Calculated results with some random noise added

Compound; Case; Theory; Thermodynamic charge transition level (+2/0) from the valence band [eV]
ferroelectric orthorhombic HfO2; N substituting for O next to a single H interstitial; approximate HSE06; 1.78